## melt-quenched amorphous (Al2O3)0.745(SrO)0.182(K2O)0.073
ML-r²SCAN+rVV10 results
remark: a learned potential made the glass
density: 3.1 g/cm³

## LiBiCl4 [P2/c]
ML-HSE results
estimated band gap: 4.3 eV

## SrPt2Al9 [I4_1/amd]
ML-r²SCAN results
shear modulus: 44 GPa

## Nb4AlC3(0001)/Si(110) interface, lattice match 4
ML-r²SCAN+rVV10 with HSE06 band edges results
remark: this method failed a lab check
electron barrier: 0.4 eV

## InSnSe3 [P-31m]
ML-HSE results
electronic permittivity: 8.0

## SrYMgTaO6 [P-1], titanium dopant on a tantalum site (Ti_{Ta}), at the defect's most favorable μ limit
ML-r²SCAN with HSE06 band edges results
remark: further charges may be stable
formation energy with Fermi level in mid gap: -0.3 eV

## Ta2GeO7 [C2/c]
ML-r²SCAN+rVV10 results
formation energy: -2.7 eV/atom

## BaMn(PO4)2 [C2/m]
ML-r²SCAN results
remark: without LO-TO splitting
highest zone-center phonon frequency: 1172 cm-1

## Fr3AsS3 [C2/m]
ML-r²SCAN+rVV10 results
estimated band gap: 2.4 eV

## NbRuN [Fdd2]
ML-GGA-PBEsol results
formation energy: -0.7 eV/atom

## CsSn3BiO6 [R-3c]
ML-r²SCAN results
mean electron effective mass: 0.8 m_e

## HfIr3(100)/LiCl(100) interface
ML-r²SCAN+rVV10 with HSE06 band edges results
remark: this method failed a lab check
electron barrier: 3.4 eV

## two-layer Nb2RbSe4
ML-r²SCAN+rVV10 results
remark: this method failed a lab check
work of separation: 0.36 J/m²

## amorphous Al53Ta47 oxide
ML-r²SCAN results
remark: a learned potential made the glass
static dielectric constant: 12

## Ba17SrInTeO22 [Cmcm], Sr/In site exchange, charge: 0
ML-r²SCAN results
energy to exchange two nearby atoms: 0.9 eV

## MnCu6SnS8 [P3m1]
ML-r²SCAN results
phonon-limited resistivity at 300 K: 82 μΩ cm

## Ti16Ga12Os3N [Fm-3m], neutral gallium vacancy (V_{Ga}), Ga-rich conditions
ML-r²SCAN results
formation energy: 1.9 eV

## amorphous SiO2/HfO2 with an oxide layer of 75% Sm and 25% Ho
ML-r²SCAN results
remark: a learned potential made the glass; this method failed a lab check; the HfO2 is largely crystalline
threshold shift: -0.46 V

## NaPrCd2S4 [P-3m1]
ML-r²SCAN results
static dielectric constant: 13

## K3La3ZrO8 [P2/c], T = 300 K
ML-r²SCAN results
isotopically pure lattice thermal conductivity: 2.5 W/(m K)

## Y4GaPd2Pt [Pmm2]
ML-r²SCAN results
formation energy: -1.0 eV/atom

## Sr3Pt4As4 [Pmmm]
ML-r²SCAN+rVV10 results
estimated band gap: 0.0 eV

## Ni12Zn4N3 [Im-3m]
ML-r²SCAN results
formation energy: -0.1 eV/atom

## P63/mmc Mo2GaC(10-10) on I4mm Pb2ZrTiO6(110) [perovskite (100)]
ML-r²SCAN+rVV10 with HSE06 band edges results
remark: this method failed a lab check
electron barrier: 0.9 eV

## indium niobate [C2/m], oxygen vacancy (V_{O}), at the defect's most favorable μ limit
ML-r²SCAN with HSE06 band edges results
remark: further charges may be stable
formation energy with Fermi level in mid gap: 0.3 eV

## two-layer NaInI4O12
ML-r²SCAN+rVV10 results
remark: this method failed a lab check
work of separation: 0.76 J/m²

## Ca20Lu6TaGa3Si12 [P6_322]
ML-r²SCAN results
bulk modulus: 49 GPa

## MgBe2N2 [I4/mcm]
ML-r²SCAN+rVV10 results
formation energy: -1.1 eV/atom

## Al2Ga2Cu2Hg4TeSe9 [I-42m]
ML-r²SCANh results
static dielectric constant: 15

## Sm2Se2(CN2) [P-3m1], samarium diffusion via vacancies, ion charge: 3, path: the easiest
ML-HSE06 on a learned potential's paths results
migration barrier: 2.1 eV

## LiBa2TcO6 [Fm-3m]
ML-r²SCAN results
estimated band gap: 1.4 eV

## melt-quenched amorphous Ta16Ge33Te51 (at.%)
ML-r²SCAN with HSE06's shift results
remark: a learned potential made the glass; this method failed a lab check
estimated Tauc gap: 0.8 eV